Estimates, from a fitted model

# ML-estimated band gap [eV]; ML-estimated thermal conductivity [W/mK]
Br3CuLa 3.09, 0.56
Rb3Ta2AsSe11 1.53, 0.61
indium barium oxide InBaO2 2.38, 2.84
Al2TeSe4 (No. 87) 2.05, 1.15
thallium zinc selenide Tl2Zn3Se4 1.97, 0.82
Li2PdO3 1.84, 5.6
CeCrCd3Te6 0.66, 0.69
TlLu0.8Dy0.2Te2 0.97, 0.79
Lu2Ca2O2S3 3.59, 2.64
GaSb0.96As0.04 0.66, 16.9
CeNiO3 2.02, 5.6
SrTe0.06S0.94 4.11, 5.8
thallium indium gallium sulfide TlIn0.9Ga0.1S2 2.48, 0.66
Li0.5GePb0.95Zn0.8S4 2.40, 0.82
LiCuMoAsO7 2.68, 2.37
cesium lanthanum selenide CsLaSe2 3.20, 1.46
cesium hafnium silver sulfide CsHfAgS3 2.01, 0.61
Pd2FeNaRb3Cl10 1.71, 0.76
ZnHgGeSe4 1.65, 1.04
H4Pb3C4Br3.8I0.2O4 3.60, 0.88
indium ytterbium oxide In0.05Yb0.95O (No. 225) 0.38, 2.44
Rb2AgIn0.36Sb0.64Br6 2.19, 0.343
Cu2CdGe0.7Sn0.3Se4 1.14, 1.83
cesium phosphide Cs3P7 2.34, 1.06
dysprosium rhenium oxide Dy2Re2O7 0.89, 3.36
MnS1.2O0.8 2.16, 3.39
In5AuSe8 1.10, 1.27
La3P19Si9Mo2 0.84, 3.22
Rh1.7Fe0.3S3 0.35, 5.7
strontium tungsten molybdenum oxide Sr2W0.75Mo0.25O5 3.60, 1.42
La2Se2O 2.40, 2.15
VTl3NbLi3Se8 1.33, 0.51